A fitted model's guesses for possibly hypothetical materials (not calculations)

crystal, theory, remark, tensile modulus [GPa]
melt-quenched amorphous Zr0.5La0.43P0.07O1.82, ML-r2SCAN+rVV10, a learned potential made the glass, 100